Approximate values: calculated results with some random noise added.

The predicted relative energy of the most stable configuration found at 4.54 Å separation (q = 0, closest pair set to zero) for a Zr_Hf-Zr_Hf pair in monoclinic HfO2 (P21/c), using approximate DFT (r2SCAN), is -0.1 eV.
At the approximate DFT (r2SCAN) level, the maximum E_saddle among steps that move the dopant for the Co–vacancy pair moving on the Cu sublattice in Cu (Fm-3m, fcc) is about 0.40 eV.
With the approximate r2SCAN+rVV10 with HSE06 band edges functional, the conduction-band offset (LaOF minus AlNbO4) for monoclinic AlNbO4 (001) covered by tetragonal LaOF (101) works out to 2.24 eV.
The approximate DFT (r2SCAN) value of the segregation energy E_seg from the Si0.75Ge0.25 interior for Be_Ge or Be_Si at the Si0.75Ge0.25/Si(110) interface (0.6 × 10¹⁴ atoms per square centimeter) (remark: the alloy is an ordered stand-in) is about -0.01 eV.
